Surrogate-model predictions

Q: What does ML-estimated r²SCAN+rVV10 give for Cs$_2$TeCl$_6$(110) [Fm$\bar{3}$m] covered by Ag(111) [Fm$\bar{3}$m] (remark: this method failed a lab check: work of separation)?
A: The ideal work of separation is 0.34 J m⁻².

Q: What does ML-estimated r²SCAN+rVV10 give for HfIr$_3$(110) [Pm$\bar{3}$m] covered by YP(100) [Fm$\bar{3}$m]?
A: The ideal work of separation is 3.39 J m⁻².

Q: What does ML-estimated r²SCAN+rVV10 give for NaCl(100) [Fm$\bar{3}$m] covered by Nb$_3$Sn(100) [Pm$\bar{3}$n] (remark: this method failed a lab check: work of separation)?
A: The ideal work of separation is 0.61 J m⁻².

Task: estimate the ML-estimated r²SCAN+rVV10 result for Ti$_2$AlN(0001) [P6$_3$/mmc] covered by FeSn(20$\bar{2}$1) [P6/mmm].
Answer: ideal work of separation 3.61 J m⁻²

Task: estimate the ML-estimated r²SCAN+rVV10 result for TmIn$_3$(111) [Pm$\bar{3}$m] covered by Co$_2$Al$_9$(101) [P2$_1$/c].
Answer: ideal work of separation 2.26 J m⁻²

Q: What does ML-estimated r²SCAN+rVV10 give for BaAgP(0001) [P6$_3$/mmc] covered by NbSe$_2$(0001) [P6$_3$/mmc] (remark: this method failed a lab check: work of separation)?
A: The ideal work of separation is 0.92 J m⁻².

Q: What does ML-estimated r²SCAN+rVV10 give for Ti$_5$Te$_4$(110) [I4/m] covered by V$_6$Si$_5$(010) [Ibam]?
A: The ideal work of separation is 1.58 J m⁻².

Q: What does ML-estimated r²SCAN+rVV10 give for Fm-3m Pb(100) on Pnma Sb2S3(101) (remark: this method failed a lab check: work of separation)?
A: The ideal work of separation is 0.45 J m⁻².

Task: estimate the ML-estimated r²SCAN+rVV10 result for Pm-3m HoTl(100) on I-42d AgAlTe2(101) (remark: this method failed a lab check: work of separation).
Answer: ideal work of separation 1.91 J m⁻²

Task: estimate the ML-estimated r²SCAN+rVV10 result for TbAs(100) [Fm$\bar{3}$m] covered by TaRu(110) [P4/mmm].
Answer: ideal work of separation 2.56 J m⁻²

Task: estimate the ML-estimated r²SCAN+rVV10 result for Bi$_2$Ir$_2$O$_7$(100) [Fd$\bar{3}$m] covered by SrAg$_5$(11$\bar{2}$1) [P6/mmm].
Answer: ideal work of separation 2.04 J m⁻²

Q: What does ML-estimated r²SCAN+rVV10 give for the Ta-ended tungsten carbide-structured TaN(10$\bar{1}$1)–Ag(001) interface (remark: this method has passed no lab check, and failed one on pairs that react)?
A: The ideal work of separation is 2.82 J m⁻².

Task: estimate the ML-estimated r²SCAN+rVV10 result for Pbcn FeAl3Si2(001) on Pbcn Rh2S3(100) (remark: this method failed a lab check: work of separation).
Answer: ideal work of separation 2.93 J m⁻²

Q: What does ML-estimated r²SCAN+rVV10 give for Imm2 Cu2SnTe3(010) on P-3m1 La2O2S(0001) (remark: this method failed a lab check: work of separation)?
A: The ideal work of separation is 0.37 J m⁻².

Q: What does ML-estimated r²SCAN+rVV10 give for YNi$_2$(100) [Fd$\bar{3}$m] covered by ScNi$_2$(100) [Fd$\bar{3}$m]?
A: The ideal work of separation is 4.34 J m⁻².

Q: What does ML-estimated r²SCAN+rVV10 give for the NiGe(210)–CuZn(110) interface (remark: this method has passed no lab check, and failed one on pairs that react)?
A: The ideal work of separation is 2.4 J m⁻².

Task: estimate the ML-estimated r²SCAN+rVV10 result for BaMg$_2$Bi$_2$(0001) [P$\bar{3}$m1] covered by Fe$_3$Al(100) [Fm$\bar{3}$m] (remark: this method failed a lab check: work of separation).
Answer: ideal work of separation 1.5 J m⁻²

Q: What does ML-estimated r²SCAN+rVV10 give for NiSb(10$\bar{1}$0) [P6$_3$/mmc] covered by YSi$_2$(001) [I4$_1$/amd]?
A: The ideal work of separation is 1.75 J m⁻².

Q: What does ML-estimated r²SCAN+rVV10 give for R-3m TlBiS2(01-12) on Fd-3m Ge(110)?
A: The ideal work of separation is 1.04 J m⁻².

Task: estimate the ML-estimated r²SCAN+rVV10 result for V(111) [Im$\bar{3}$m] covered by Hf$_2$Ge(101) [I4/mcm].
Answer: ideal work of separation 3.95 J m⁻²

Q: What does ML-estimated r²SCAN+rVV10 give for Pt$_2$Te$_3$(0001) [R$\bar{3}$m] covered by Fe$_2$B(101) [I4/mcm]?
A: The ideal work of separation is 1.19 J m⁻².

Q: What does ML-estimated r²SCAN+rVV10 give for PbI$_2$(0001) [P6$_3$mc] covered by Tl(0001) [P6$_3$/mmc] (remark: this method failed a lab check: work of separation)?
A: The ideal work of separation is 0.29 J m⁻².

Task: estimate the ML-estimated r²SCAN+rVV10 result for BaTiO$_3$(010) [Amm2] covered by Zn(0001) [P6$_3$/mmc] (remark: this method failed a lab check: work of separation).
Answer: ideal work of separation 0.68 J m⁻²

Q: What does ML-estimated r²SCAN+rVV10 give for Al3Sc(111) on V2C(110) (ζ-Fe2N structure) (remark: this method has passed no lab check, and failed one on pairs that react)?
A: The ideal work of separation is 3.27 J m⁻².